Estimates for ideal, clean interfaces

the orthorhombic diniobium carbide (100)/tetragonal strontium molybdate (101) interface was studied in surrogate r2SCAN+rVV10 (remark: this method failed a lab check: work of separation), where its interfacial work of separation equals 1.85 J/m^2.
the hexagonal yttrium diboride (101̄1)/orthorhombic thallium fluoride (100) interface was studied in surrogate r2SCAN+rVV10 (remark: this method failed a lab check: work of separation), where its interfacial work of separation equals 0.85 J/m^2.
Within surrogate r2SCAN+rVV10, the hexagonal nickel antimonide (101̄0)/tetragonal niobium arsenide (001) interface is found to have an interfacial work of separation of 2.64 J/m^2.
Within surrogate r2SCAN+rVV10, P63/mcm Hf5Si3(0001) on P-3m1 NiTe2(0001) is found to have an interfacial work of separation of 2.52 J/m^2.